crystal, symmetry, functional, remark, result
(114)-oriented tetragonal YMg₃Ag₄ surface, P4/mmm, ML-r2SCAN meta-GGA, -, surface energy 1.00 J/m2
"largely disordered PtTi gate electrode on amorphous HfO₂, interfacial oxygen 7 nm⁻²", -, ML-r2SCAN meta-GGA, a learned potential made the glass, unrelaxed work of separation 4.08 J/m²
SrVO3 on AlGaAs2(110), -, ML-r²SCAN with HSE06 band edges, this method failed a lab check, electron barrier 1.36 eV
interface between YRh and AlN(0001), -, ML-r²SCAN with HSE06 band edges, this method failed a lab check, electron barrier 2.54 eV